These calculated values have been blurred a little, so none is exact

At the approximate HSE06 level, mobile interstitial Zn in the 0 charge state in zinc-blende AlAs shows a migration barrier (in all three dimensions) of 0.88 eV.
At the approximate r2SCAN level, diffusing Ga interstitials in the +1 charge state in InP (zinc-blende) shows an activation energy for migration (in all three dimensions) of 1.24 eV.
According to approximate r2SCAN, B atom at an interstitial site [+3] in zircon, ZrSiO4 has an energy barrier for diffusion (excluding formation) (along [0 0 1]) of 0.42 eV.
At the approximate r2SCAN level, mobile interstitial W with charge +6 in In2O3 [Ia-3] (bixbyite) (remark: r2SCAN's barrier changed by -1.14 eV from the smaller supercell to the larger, so it may not be converged in the cell's size; In r2SCAN a form with the displaced host atom further from the guest, or the host further rearranged, lies up to 1.2 eV below the lowest compact form) shows a hopping barrier for long-range diffusion (in all three dimensions) of 2 eV.
According to approximate r2SCAN, Co migration by the interstitial mechanism in Cu2O [Pn-3m] (cuprite, charge 0, unpaired electrons: 3) (remark: The search reached its limit of time before it had tried every likely hop, so a lower path is likelier than usual; Not every hop of the path was converged in the final supercell) has an energy barrier for diffusion (excluding formation) (in all three dimensions) of 0.85 eV.
According to approximate r2SCAN, the -2 state of the Sn_Si–V_Si complex in 4H-SiC (unpaired electrons: 2) has an energy barrier for diffusion (excluding formation) (within the (0 0 1) plane) of 3.06 eV.
According to approximate HSE06, the interstitial Cu atom in the +1 charge state in zinc-blende CdTe has a migration barrier (in all three dimensions) of 0.76 eV.
At the approximate HSE06 level, diffusing Ca interstitials with charge +2 in GeO2 [P3121] (α-quartz) shows a rate-limiting migration barrier (along [0 0 1]) of 0.79 eV.
At the approximate r2SCAN level, interstitial Ga carrying total charge +3 in HfZrO4 [Pc] (ordered ferroelectric) shows a migration barrier (along [1 0 0]) of 1.89 eV.
According to approximate r2SCAN, Ca_Y bound to a nearest-neighbour Y vacancy [-4] in Y2O3 [Ia-3] (bixbyite) (remark: The guest and the vacancy have formal charges of one sign, so they may repel, and be kept together only by the definition) has a kinetic barrier to long-range diffusion (in all three dimensions) of 2.59 eV.
According to approximate HSE06, the B interstitial [+1] in Si [Fd-3m] (diamond-cubic) has a migration enthalpy (in all three dimensions) of 0.99 eV.
At the approximate r2SCAN level, Li_Be bound to a nearest-neighbour Be vacancy with charge -3 in wurtzite BeO (remark: The guest and the vacancy have formal charges of one sign, so they may repel, and be kept together only by the definition) shows a long-range migration barrier (within the (0 0 1) plane) of 1.79 eV.
At the approximate r2SCAN level, interstitial Li, q = +1 in Y3Al5O12 (garnet) shows a migration barrier (in all three dimensions) of 0.36 eV.
At the approximate HSE06 level, Mg migration by the vacancy mechanism in Al2O3 [R-3c] (corundum, on Al's site, paired with a vacancy of Al, charge -4) (remark: 1 of the search's elastic bands or relaxations gave no result, which could hide a lower path; The guest and the vacancy have formal charges of one sign, so they may repel, and be kept together only by the definition) shows a migration barrier (within the (0 0 1) plane) of 2.47 eV.
According to approximate r2SCAN, Pt_i(0) in MgO [Fm-3m] (rock-salt) has a long-range migration barrier (in all three dimensions) of 0.74 eV.
According to approximate r2SCAN, Sb_i [-1] in SiGe [F-43m] (ordered zinc-blende) has a rate-limiting migration barrier (within the (1 -1 -1) plane) of 0.69 eV.
According to approximate r2SCAN, S_i in charge state +2 in anatase TiO2 has a migration barrier (in all three dimensions) of 0.9 eV.
At the approximate HSE06 level, O on interstitial sites carrying total charge 0 in GaN [P63mc] (wurtzite) shows an energy barrier for diffusion (excluding formation) (within the (0 0 1) plane) of 2.4 eV.
According to approximate HSE06, boron migration by the interstitial mechanism in Si2N2O [Cmc21] (orthorhombic, charge +3) has a migration barrier (along [0 0 1]) of 1.16 eV.
According to approximate HSE06, interstitial Na diffusion in ZrO2 [P21/c] (monoclinic, charge +1) has a migration barrier (within the (-1 0 2) plane) of 2.5 eV.
According to approximate HSE06, O_int in charge state 0 in GaP [F-43m] (zinc-blende) has an energy barrier for diffusion (excluding formation) (in all three dimensions) of 2.04 eV.
At the approximate r2SCAN level, Cu(i) carrying total charge +1 in ZnSe (zinc-blende) shows a rate-limiting migration barrier (in all three dimensions) of 0.56 eV.
At the approximate r2SCAN level, Br_int in charge state -1 in β-Si3N4 shows a migration barrier (along [0 0 1]) of 0.34 eV.
According to approximate r2SCAN, Al-site Ga with an adjacent Al vacancy in charge state -3 in AlN [P63mc] (wurtzite) has a migration energy (within the (0 0 1) plane) of 1.99 eV.